{"formula": "Mn5Si3", "sg": "P63/mcm, no. 193", "xc": "ML-r²SCAN", "rms band velocity at the Fermi level [×10⁵ m/s]": 3.4}
{"formula": "Mg5HfAu6", "sg": "Cmmm", "xc": "ML-r²SCAN", "rms band velocity at the Fermi level [×10⁵ m/s]": 8}
{"formula": "Ce4SnAs2S", "sg": "P2/m, no. 10", "xc": "ML-r2SCAN+rVV10", "rms band velocity at the Fermi level [×10⁵ m/s]": 1.7}
{"formula": "AlZn2Bi9Pd7S", "sg": "R-3m", "xc": "ML-r²SCAN", "rms band velocity at the Fermi level [×10⁵ m/s]": 5.5}
{"formula": "Sn2GePd3Pt2", "sg": "Pmma, no. 51", "xc": "ML-r²SCAN", "rms band velocity at the Fermi level [×10⁵ m/s]": 6.6}
{"formula": "MgRh6Ge3P", "sg": "P-6m2, no. 187", "xc": "ML-r²SCAN", "rms band velocity at the Fermi level [×10⁵ m/s]": 4.0}
{"formula": "Ca2Sc2Zn2MoW", "sg": "P4mm", "xc": "ML-r²SCAN", "rms band velocity at the Fermi level [×10⁵ m/s]": 3.4}
{"formula": "LaMn2SiN", "sg": "Cmcm, no. 63", "xc": "ML-r²SCAN", "rms band velocity at the Fermi level [×10⁵ m/s]": 2.0}
{"formula": "Pd5BiTe", "sg": "P4/mmm, no. 123", "xc": "ML-r²SCAN", "rms band velocity at the Fermi level [×10⁵ m/s]": 5.1}
{"formula": "Ti2Pt9Ge", "sg": "P4/mmm, no. 123", "xc": "ML-r²SCAN", "rms band velocity at the Fermi level [×10⁵ m/s]": 2.9}
{"formula": "Ca3Mg2NiBi6", "sg": "C2/m", "xc": "ML-r2SCAN+rVV10", "rms band velocity at the Fermi level [×10⁵ m/s]": 6.8}
{"formula": "Ba2CoLiN", "sg": "P4/mmm", "xc": "ML-r²SCAN", "rms band velocity at the Fermi level [×10⁵ m/s]": 3.3}